Task: estimate the ML-r²SCAN result for Ta2V12SiMo3 in F-43m.
Answer: bulk modulus 224 GPa

Task: estimate the ML-r²SCAN result for Rh₄GaSc in F4̄3m, No. 216.
Answer: bulk modulus 197 GPa

Task: estimate the ML-r2SCAN+rVV10 result for SrIn2I8 in C2/m.
Answer: bulk modulus 10 GPa

Task: estimate the ML-r2SCAN+rVV10 result for BiSc₃B₄O₁₂ in R3̄c, No. 167.
Answer: bulk modulus 166 GPa